Formula	Space group	Method	Interband ε2 (1 eV)
ScRu14Cu	No. 123	ML-r²SCAN	94
CaMg4	I4/mmm	ML-r²SCAN	37
Sc5MgHf6	No. 71	ML-r²SCAN	39
YScAl4PdRh	P2/m	ML-r²SCAN	28
Li3Al3C	No. 135	ML-r²SCAN	17
Si3Ni7Pd2	R-3m	ML-r²SCAN	41
Mn3Cr3Ga6Fe6Cu4	No. 216	ML-r²SCAN	35
Y3Sc3SiC2S3	No. 12	ML-r²SCAN	10
TaCrNiPt	No. 99	ML-r²SCAN	34
Au2PtSn	No. 123	ML-r²SCAN	24
Zr2Ni3CuIn2	No. 156	ML-r²SCAN	24
CaLa3Rh8	P3m1	ML-r²SCAN	52
Co3Sn4	No. 166	ML-r²SCAN	28
La2CoRu2	No. 71	ML-r²SCAN	35
La2ScSe4	Cmcm	ML-r2SCAN+rVV10	5.2
Nb2VRu9	No. 123	ML-r²SCAN	51
GeAg	No. 221	ML-r²SCAN	33
YPtGe	No. 189	ML-r²SCAN	17
CaMg4In3	No. 123	ML-r²SCAN	29
Rh2SnAs	No. 4	ML-r²SCAN	27
NiPdZn	No. 189	ML-r²SCAN	38
Ta3HfC2Sb2	No. 156	ML-r²SCAN	36
Bi2Pd4Mg9	No. 164	ML-r²SCAN	36
Rh4GaTe3	No. 65	ML-r2SCAN+rVV10	27